Estimates for ideal, clean interfaces

Compound	Functional	Remark	Interface separation energy [J/m^2]
Cmcm YSi(001) on I4/mmm Bi2O2Se(112)	ML-estimated r2SCAN+rVV10	this method failed a lab check: work of separation	2.02
orthorhombic HfGe₂(001)/orthorhombic BaCu₂Se₂(001) interface	ML-estimated r2SCAN+rVV10	this method failed a lab check: work of separation	1.84